Estimates for ideal, clean interfaces

* P3121 BiPO4(0001) on Fd-3m C(110): surrogate r2SCAN+rVV10 ideal work of separation 1.25 J/m^2
* Pb (001) deposited on GaN (11−20) (wurtzite type): surrogate r2SCAN+rVV10 (remark: this method failed its lab check) ideal work of separation 0.78 J/m^2
* film of inverse perovskite Ti<sub>3</sub>InN (100) on SiC (100) [F-43m]: surrogate r2SCAN+rVV10 (remark: this method failed a lab check: work of separation) ideal work of separation 5.15 J/m^2
* film of tetragonal CuAl<sub>2</sub> (110) on hexagonal Na<sub>3</sub>As (0001): surrogate r2SCAN+rVV10 (remark: this method failed a lab check: work of separation) ideal work of separation 1.16 J/m^2
* film of cubic YH<sub>2</sub> (110) on tetragonal WSi<sub>2</sub> (001): surrogate r2SCAN+rVV10 ideal work of separation 2.17 J/m^2
* film of tetragonal MnIr (101) on cubic Laves phase LuIr<sub>2</sub> (111): surrogate r2SCAN+rVV10 ideal work of separation 4.63 J/m^2
* film of cubic Laves phase YPt<sub>2</sub> (110) on orthorhombic NiGe (101): surrogate r2SCAN+rVV10 ideal work of separation 3.19 J/m^2
* film of trigonal Ni<sub>2</sub>In<sub>3</sub> (01-11) on body-centered cubic Li (100): surrogate r2SCAN+rVV10 ideal work of separation 1.82 J/m^2